Surrogate-model predictions

- α-aluminum(III) oxide (R-3c, #167), Ca–P defect pair (Ca_Al–P_O): ML-estimated HSE06 binding energy (positive if they attract) (Ca_Al(0) + P_O(+3) → Ca_Al–P_O(+3)) 3.3 eV
- 3C-SiC (F-43m), Ge on C's site next to Ge on C's site: ML-estimated HSE06 binding energy (positive if they attract) (Fermi level at the valence band's top) 0.2 eV
- ferroelectric orthorhombic hafnium(IV) oxide, Ca–Y defect pair (Ca_Hf–Y_Hf): ML-estimated HSE06 binding energy (positive if they attract) (Ca_Hf(0) + Y_Hf(-1) → Ca_Hf–Y_Hf(-1)) 0.3 eV
- diamond cubic elemental silicon, Ge–Sc defect pair (Ge_Si–Sc_Si): ML-HSE06 binding energy (positive if they attract) (Ge_Si(0) + Sc_Si(+1) → Ge_Si–Sc_Si(+1)) 0.24 eV
- wurtzite aluminium nitride, Si–C defect pair (Si_N–C_i): ML-predicted HSE06 (remark: shallow levels aren't counted) transition level above valence band (+1/0) 3.13 eV
- BN (F-43m), In on B's site next to La on B's site: surrogate HSE06 (remark: shallow levels aren't counted) transition level above valence band (+1/0) 1.24 eV
- wurtzite GaN (P63mc), interstitial Cu next to interstitial Cu: estimated HSE06 binding energy (positive if they attract) (between neutral defects) 1.43 eV
- hafnium zirconate (Pc, #7), Ta–Ti defect pair (Ta_Hf–Ti_Hf), an ordered alloy: surrogate HSE06 binding energy (positive if they attract) (Fermi level at the conduction band's bottom) -0.76 eV